According to ML-r2SCAN+U, NiMgF4 (Cmmm) (at a temperature of 300 K) has a frequency below which heat is carried (50%) of 107 cm-1.
At the ML-r2SCAN level, potassium strontium sulfate (Cmm2) (at a temperature of 300 K) shows a frequency below which heat is carried (50%) of 47.1 cm-1.